Surrogate-model predictions

According to surrogate HSE06, the As_Hf substitutional defect immediately neighbouring an interstitial Hf atom in monoclinic HfO2 (P21/c) has a binding energy (positive if they attract) (As_Hf(-1) + Hf_i(0) → As_Hf–Hf_i(-1)) of 3.39 eV.